Estimates for ideal, clean interfaces

| compound | theory | remark | ideal work of separation [J/m²] |
|---|---|---|---|
| Cu(111) deposited on Zr-terminated Zr₂SnC(0001) | ML-r2SCAN+rVV10 | this method has passed no lab check, and failed one on pairs that react | 3.77 |